Ba2YFr5S6 (space group C2/m) by ML-DFT (r2SCAN) => ionic permittivity 6.8
AgCrZrO₄ (space group Imma) by ML-r²SCAN and PBEsol+U => ionic permittivity 12.0
ordered Sr₀.₅Ba₀.₅Te (space group R-3m) by ML-r²SCAN and r²SCAN+rVV10 => ionic permittivity 5.4
AgNdS₂ (space group R-3m) by ML-r²SCAN and r²SCAN+rVV10 => ionic permittivity 10.3
Bi3YSe6 (space group P2/m) by ML-r²SCAN and r²SCAN+rVV10 => ionic permittivity 25.0
SrNbF₇ (space group P-1) by ML-DFT (r2SCAN) => ionic permittivity 6.3
ordered Mg₃Al₀.₂₅Ga₀.₇₅BiO₆ (space group I-42m) by ML-DFT (r2SCAN) => ionic permittivity 11.4
TcH₃Zn₂S₂Cl₂ (space group P-1) by ML-r²SCAN+rVV10 and HSE06 => ionic permittivity 2.19